We used a machine-learned model to estimate what the named method would give for every value below; these are not calculations or measurements. Some random noise has been added.

ML-HSE06 | the complex formed when one H atom in an interstitial position joins a vacant site bordered by three P in substitutional positions in Ge (Fd-3m) (remark: all defects neutral) | interstitial trapping energy | 2.2 eV
What does ML-HSE06 give for the binding energy of interstitial Li in the first coordination shell of an extra Ni atom between lattice sites in bulk 2H-WSe2 (remark: all defects neutral)? 0.6 eV.
ML-HSE06 | a vacancy whose nearest neighbours include one Mg and two Ga in silicon | total binding energy (neutral cluster relative to all its separate neutral parts, positive if bound) | 4.8 eV
According to ML-HSE06, the sequential binding energy (energy with which the preformed neutral cluster holds one further neutral interstitial) for silicon containing a single Pt interstitial attached to the vacancy-centred In4V cluster equals 1.8 eV.
For the segregation energy per atom (most stable interface position minus a position inside the semiconductor) of a single Ga atom replacing Ge placed at the La-on-Ge(001) interface (remark: an idealized interface), ML-r2SCAN yields -0.8 eV.
The ML-HSE06 functional places the neutral-state binding energy for the 1NN complex of a single Mn atom replacing Ge with a single Cu interstitial in GeO2 (P3121) at 3.6 eV.
In the ML-r2SCAN description of interstitial Nb at the boundary between SiGe(001) and a film of Yb (fcc) (remark: an idealized interface), the interface segregation energy is -3.71 eV.
The ML-r2SCAN number for the segregation energy (energy change on moving the dopant from inside the semiconductor to its most stable interface site) of Ga occupying one Si site located at the Si(111)/Cd (hcp) boundary (remark: an idealized interface) is -0.89 eV.
In ML-r2SCAN, the bulk-to-interface segregation energy associated with the Cu interstitial sitting between the Ni2Ge film and the Ge(110) surface (remark: an idealized interface) is about -1.47 eV.
Entry for the nearest-neighbour configuration of Sn on the B sublattice and S substituting for N in BN (F-43m): ML-HSE06 pairing energy (isolated neutral defects minus neutral pair, positive if bound) = about -0.4 eV.
For the ScGe (CrB type)/Si(001) heterointerface hosting a single Ta interstitial (remark: an idealized interface), the interfacial segregation energy expected from ML-r2SCAN is about -3.0 eV.
Within the ML-r2SCAN+rVV10 approximation, the relaxed work of separation (cost per unit area of detaching the film, with the impurity on the more favourable face) for Ni(001) on N-ended ε-TaN-type TaN(11-21) with 8.6e14 F atoms per square centimetre between them (remark: this method has passed no lab check, and failed one on pairs that react) takes the value 0.99 J/m².
Evaluating the defect binding energy (pair and separate parts all uncharged, positive means bound) for Ge containing a single Ga atom replacing Ge and Sr on the Ge sublattice as nearest neighbours with ML-HSE06 gives about 0.83 eV.
For the segregation energy (final minus initial energy as the dopant leaves the semiconductor interior for the best interface site) of an interstitial vanadium atom at the buried interface of C49-TiSi2-covered SiGe(001) (remark: an idealized interface), ML-r2SCAN yields -2.2 eV.
For Pd(001)/rock salt-type TiN(001) with H impurities at 4.2e14 cm⁻² between film and substrate (remark: this method has passed no lab check, and failed one on pairs that react), the ML-r2SCAN+rVV10 impurity-modified work of separation is 2.5 J/m2.
The relaxed work of separation (impurity left on the energetically preferred surface) for Sb(0001) on wurtzite-type ZnO(10-10) with 9.0e14 Ti atoms per square centimetre trapped beneath the film (remark: not checked against measurements), according to ML-r2SCAN, is about 0.99 J/m2.
The ML-HSE06 data give the defect-pair binding energy for La at a site normally held by Si directly beside F at a site normally held by C in SiC (F-43m) (remark: all defects neutral) as 4.1 eV.
This section concerns the Mo_i defect at the boundary between Si(110) and a film of VGe2 (remark: an idealized interface), whose interfacial segregation energy (energy at the preferred interface site, taking the semiconductor interior as zero) in ML-r2SCAN is about -2.2 eV.
